crystalline TaWN$_{2}$ on an a-HfO$_{2}$ substrate
functional: ML-r²SCAN
remark: a learned potential made the glass; this method failed a lab check
effective work function: 4.60 eV

Zr$_{3}$Ni on an a-Al$_{2}$O$_{3}$ substrate, with 4.5 O/nm² at the interface
functional: ML-r²SCAN
remark: a learned potential made the glass; this method failed a lab check
effective work function: 3.61 eV

CaSi on amorphous SiO2
functional: ML-r²SCAN
remark: a learned potential made the glass; this method failed a lab check
effective work function: 3.01 eV

Nb$_{3}$Mo on an a-HfSiO$_{4}$ substrate
functional: ML-r²SCAN
remark: a learned potential made the glass; this method failed a lab check
effective work function: 4.08 eV

Pb3Ta on amorphous HfO2
functional: ML-r²SCAN
remark: a learned potential made the glass; this method failed a lab check
effective work function: 4.14 eV

crystalline Sc on an a-Al$_{2}$O$_{3}$ substrate
functional: ML-r²SCAN
remark: a learned potential made the glass; this method failed a lab check
effective work function: 3.35 eV

Ru on an a-SiO$_{2}$ substrate
functional: ML-r²SCAN
remark: a learned potential made the glass; this method failed a lab check
effective work function: 4.39 eV

Co3W on amorphous SiO2
functional: ML-r²SCAN
remark: a learned potential made the glass; this method failed a lab check
effective work function: 4.26 eV

crystalline TiHfN$_{2}$ on an a-HfSiO$_{4}$ substrate
functional: ML-r²SCAN
remark: a learned potential made the glass; this method failed a lab check
effective work function: 3.80 eV

Nb$_{3}$Sb on an a-ZrO$_{2}$ substrate
functional: ML-r²SCAN
remark: a learned potential made the glass; this method failed a lab check
effective work function: 4.05 eV

crystalline V$_{3}$WN$_{4}$ on an a-ZrO$_{2}$ substrate
functional: ML-r²SCAN
remark: a learned potential made the glass; this method failed a lab check
effective work function: 3.78 eV

crystalline Nb$_{3}$HfC$_{4}$ on an a-HfO$_{2}$ substrate, with 2 O/nm² at the interface
functional: ML-r²SCAN
remark: a learned potential made the glass; this method failed a lab check
effective work function: 5.03 eV